Estimated by a model fitted to DFT

{"formula": "orthorhombic VB(111)/cubic Ta(100)", "xc": "ML-estimated r2SCAN+rVV10", "work of separation [J/m²]": 5.05}
{"formula": "hexagonal Ti(0001)/cubic Ta(110)", "xc": "ML-estimated r2SCAN+rVV10", "work of separation [J/m²]": 4.73}
{"formula": "Pm-3m MgAg(110) on Pm-3m ZrRh3(110)", "xc": "ML-estimated r2SCAN+rVV10", "work of separation [J/m²]": 3.25}
{"formula": "trigonal Sc2C(0001)/hexagonal Y5Si3(10-10)", "xc": "ML-estimated r2SCAN+rVV10", "work of separation [J/m²]": 2.57}